Rough figures, taken from calculations and perturbed at random

beta-Si3N4, Mg atom occupying a Si lattice site adjacent to a Mg atom occupying a Si lattice site (MgSi–MgSi) / approximate HSE06 (remark: the host may rearrange around Mg_Si–Mg_Si(+1); a lower state of Mg_Si–Mg_Si(+1) may be missing; the host may rearrange around Mg_Si–Mg_Si(0)) / charge-state transition level (0/+) referenced to the VBM -0.33 eV